ordered Sb2Se1.5S1.5 (P21/m), neutral sulfur vacancy, S-rich chemical potentials | ML-r2SCAN+rVV10 | change in total magnetization: 0.00 μB
Li2CaUF8 (I-4m2), neutral F vacancy, F-rich | ML-r2SCAN+U | change in total magnetization: 1.41 μB
La4MnOTe6 (P63mc), neutral manganese vacancy, Mn-rich chemical potentials | ML-DFT-r2SCAN | change in total magnetization: 4.34 μB
CaZrN2 (Pmmn), neutral zirconium vacancy, Zr-rich chemical potentials | ML-DFT-r2SCAN | change in total magnetization: 0.27 μB